Within ML-DFT-HSE06, Ba<sub>3</sub>GaS<sub>4</sub>F (Pnma, no. 62) is found to have an electronic permittivity of 4.33.
the cadmium(0001)/barium peroxide (001) contact was studied in ML-r²SCAN+rVV10 with HSE06 band edges (remark: this method failed a lab check), where its electron barrier equals 1.65 eV.
Co<sub>2</sub>SiAu<sub>3</sub>Cl<sub>2</sub>F<sub>11</sub> (P-1, no. 2) was studied in ML-r²SCAN+U, where its formation energy equals -1.89 eV per atom.
Lu3Si5 on AlGaN2(10-10) was studied in ML-DFT-r2SCAN, where its interface energy equals 0.18 J/m².